Estimates for ideal, clean interfaces

Mo2GaC (0001) (P63/mmc)/NdScO3 (100) (Pnma) stack
functional: ML-r2SCAN+rVV10
remark: this method failed a lab check: work of separation
interface separation energy: 2.27 J m⁻²

BaAg2 (011) (Imma)/BN (0001) (P63/mmc) stack
functional: ML-r2SCAN+rVV10
remark: this method failed a lab check: work of separation
interface separation energy: 0.42 J m⁻²

NiSi2 (111) (Fm-3m)/ZnO (10-10) (P63mc) stack
functional: ML-r2SCAN+rVV10
remark: this method failed a lab check: work of separation
interface separation energy: 1.85 J m⁻²

I4/mmm Pa(110) on Pm-3m VRh3(111)
functional: ML-r2SCAN+rVV10
interface separation energy: 4.84 J m⁻²

TaSi2 (10-10) (P6422)/TiNiSn (110) (F-43m) stack
functional: ML-r2SCAN+rVV10
remark: this method failed a lab check: work of separation
interface separation energy: 3.06 J m⁻²

film of Zr (0001) on B-terminated AlB2 (0001)
functional: ML-r2SCAN+rVV10
remark: this method has passed no lab check, and failed one on pairs that react
work of interfacial separation per unit area: 5.23 J m⁻²

LaCu2 (10-11) (P6/mmm)/ThN (111) (Fm-3m) stack
functional: ML-r2SCAN+rVV10
interface separation energy: 2.13 J m⁻²

R-3c Zr3O(10-11) on I4/mcm Cr5B3(101)
functional: ML-r2SCAN+rVV10
interface separation energy: 5.2 J m⁻²

Fddd TiSi2(010) on C2/c Pd5B2(100)
functional: ML-r2SCAN+rVV10
interface separation energy: 3.39 J m⁻²

F-43m InAs(110) on I-42d ZnSnSb2(110)
functional: ML-r2SCAN+rVV10
interface separation energy: 1.3 J m⁻²

BaNb4O6 (001) (P4/mmm)/KZnF3 (100) (Pm-3m) stack
functional: ML-r2SCAN+rVV10
remark: this method failed a lab check: work of separation
interface separation energy: 2.15 J m⁻²

YbPd (111) (Pm-3m)/MnPt (101) (P4/mmm) stack
functional: ML-r2SCAN+rVV10
interface separation energy: 2.79 J m⁻²